Estimates, from a fitted model

# ML-estimated atomic volume [Å³ per atom]; ML-estimated bulk modulus K [GPa]; ML-estimated thermal conductivity k [W/(m K)]; ML-estimated melting point [K]
SmFe₆Ge₆, 14.18, 146, 2.53, 1400
Cs$_3$Rb$_6$Tc$_3$PtF$_{23}$, 18.13, 27.1, 0.81, 870
WO(P$_2$O$_7$), 13.05, 46.3, 4.74, 1100
NiSnH$_4$ClF$_7$, 12.34, 26.5, 1.07, 510
DyAlMg$_2$GaPt, 19.32, 83, 20.2, 1400
CeH₂C₇O₉, 12.37, 26.0, 3.10, 670
Yb7Ag3, 31.5, 31.5, 12.1, 880
Na$_4$Cs$_2$P$_2$O$_7$F$_6$, 15.09, 37.9, 0.96, 910